Surrogate-model predictions for materials that may not exist.

## triclinic O6Rb3RuTi [P1]
ML-r²SCAN results
ionic permittivity: 7.8

## orthorhombic KLuS21Te5 [Pmn21]
ML-r²SCAN and r²SCAN+rVV10 results
ionic permittivity: 4.14

## tetragonal As4Cd2SiTi [I-4]
ML-r²SCAN results
ionic permittivity: 3.39

## monoclinic Ca3O4V [P2/c]
ML-r²SCAN+U and HSE06 results
ionic permittivity: 8.5